Surrogate-model predictions

{"formula": "Si3N4", "case": "diffusing Au interstitials [0], β-phase", "xc": "ML-r2SCAN", "hopping barrier for long-range diffusion [eV]": 0.25}
{"formula": "GaSb", "case": "Be_i, q = 0, zinc-blende", "xc": "surrogate HSE06", "migration enthalpy [eV]": 0.72}
{"formula": "theta-Al2O3", "case": "Sr_Al-Y_Al complex", "xc": "ML-predicted HSE06", "pair binding energy at total charge -1 [eV]": 0.09}
{"formula": "zinc-blende GaP", "case": "interstitial Pd atom with charge +2", "xc": "ML-estimated HSE06", "migration energy [eV]": 0.83}